crystal & space group & functional & remark & result \\
\hline
LiBiNpS4 & Imma & ML-r2SCAN+rVV10 & - & compression modulus 46.8 GPa \\
interface of Ca0.5Pb0.5ZrO3 with LaScO3 on a (001) Sr0.5Pb0.5HfO3 substrate & - & an ML model of a dielectric-dependent hybrid with spin–orbit coupling & this method failed a lab check & band offset CBM(LaScO3) − CBM(Ca0.5Pb0.5ZrO3) 0.77 eV \\
Ta (110)/1L BiOBr contact & - & ML-r2SCAN+rVV10 & - & unrelaxed work of separation W_sep 0.65 J/m^2 \\
(151) Pr2Sn3Sc surface & #65 & ML-DFT-r2SCAN & - & surface energy per unit area 0.85 J/m^2 \\
SrZrO3 (010) (Pnma) deposited on InGaN2 (010) (Pmc2_1) [wurtzite (10-10)] & - & ML-r2SCAN+rVV10 with HSE06 band edges & - & band offset VBM(SrZrO3) − VBM(InGaN2) -1.52 eV \\
AlGaAs2 (001) (P-4m2) [zincblende (100)] deposited on HfZrO4 (110) (P-1) [baddeleyite (110)] & - & ML-r2SCAN+rVV10 with HSE06 band edges & - & band offset VBM(AlGaAs2) − VBM(HfZrO4) 3.23 eV \\
amorphous Ca54Sb46 oxynitride with 8% N & - & ML-DFT-HSE06 & a learned potential made the glass & predicted bandgap with tail states 3.56 eV \\
MoSc on an a-ZrO2 substrate & - & ML-DFT-r2SCAN & a learned potential made the glass; this method failed a lab check & gate electrode EWF 3.61 eV \\